Estimates, from a fitted model

# ML-estimated mean atomic volume [Å³]; ML-estimated thermal conductivity [W/(m K)]; ML-estimated Debye temperature [kelvin]; ML-estimated bulk modulus [GPa]; ML-estimated formation energy [eV/at.]
Sr$_{2}$CaC$_{6}$O$_{6}$N$_{6}$, 11.61 3.23 400 59 -1.33
K$_{3}$LiCa$_{3}$Se$_{8}$, 28.1 1.10 209 27 -1.47
RbSeNO$_{3}$F$_{4}$, 15.57 0.68 186 14 -1.24
Ba3Zn5Bi2O11, 15.50 1.33 298 80 -1.99
S$_{7}$H$_{9}$F$_{3}$NaZr, 15.27 1.06 242 14 -0.95
Rb4SrGe3Se9, 31.7 0.52 158 18 -1.06
BaCe$_{2}$PdS$_{5}$, 23.7 1.03 258 66 -1.98
CsLiH12Se3N4, 13.50 1.08 226 13 -0.39
Ni0.04Pd0.96, 14.72 68 279 190 -0.01
ZnH6C2Se2O6, 11.69 1.21 259 20 -0.96
Sc$_{3}$TaFe$_{8}$, 14.08 14.8 424 150 -0.23
LiTmP4O12, 12.37 2.19 467 60 -2.78
MnSbTe, 26.0 2.49 195 33 -0.32
PrVSe$_{1.98}$S$_{0.02}$O$_{8}$, 13.68 1.53 349 59 -2.00
orthorhombic Zr$_{2}$H$_{2}$O$_{3}$F$_{4}$ [Fdd2, #43], 10.92 2.09 439 76 -3.13
La$_{3}$GaNb, 29.7 1.58 173 47 -0.29
La$_{2}$Be$_{2}$Te$_{5}$, 27.7 1.16 218 47 -1.20
Y7C3, 23.6 8.1 296 65 -0.44
PrVOsO, 16.01 5.4 276 150 -1.47
Rb2V2NiP2O12, 13.99 1.83 400 54 -2.36
AlCH2KO5, 10.66 1.88 479 41 -2.06
K$_{3}$NaCoCl$_{6}$, 26.2 0.99 226 21 -1.88
Ca$_{5}$Ti$_{2}$PdO$_{11}$, 12.15 1.88 534 130 -3.02
orthorhombic lanthanum dicyanamide (LaC$_{6}$N$_{9}$) [Cmcm, #63], 14.30 4.98 335 37 0.00
LiEuDyH2O2 [I4/mmm], 12.41 3.15 374 70 -2.13
CdCr$_{2}$H$_{4}$K$_{2}$O$_{10}$, 13.05 1.52 301 29 -1.56
Eu$_{2}$FeO$_{4}$F, 12.90 4.07 370 130 -3.05
Zn$_{4}$Ag$_{5}$Sn$_{5}$H$_{4}$S$_{17}$N, 21.4 0.78 231 40 -0.46
K2Ga4O11, 13.65 3.41 389 69 -1.51
Cs$_{4}$CrN$_{2}$O$_{10}$, 19.02 0.84 179 21 -1.37
HoGe₂Ru₂, 17.36 20.1 292 140 -0.67
Ba$_{2}$SiBi$_{2}$, 37.0 0.91 158 31 -0.80